Estimated by a model fitted to DFT

Compound, System, Functional, Remark, Result
4H-SiC, substitutional Ge on the C sublattice next to a S_C substitution, surrogate HSE06, shallow levels aren't counted, energy of the +1/0 transition above the valence band top 2.77 eV
α-Al2O3, N substituting for O beside Li at an Al site, surrogate HSE06, shallow levels aren't counted, +4/+3 charge-state transition energy above the VBM 0.79 eV
2H-AlN, Se in place of one N atom beside As on the N site, ML-HSE06, shallow levels aren't counted, transition level for +2/+1 relative to the VBM 1.07 eV
monoclinic HfO2, Y-on-Hf substitution directly beside Na substituting for Hf, estimated HSE06, shallow levels aren't counted, transition level above valence band (-2/-4) 2.02 eV